BiCs$_3$O$_4$ is known to have a room-temperature ML-estimated band-gap energy of 3.28 electron-volts.
What's the ML-estimated energy gap of the cesium holmium manganese selenide CsHoMnSe3? It's 2.2 electron volts.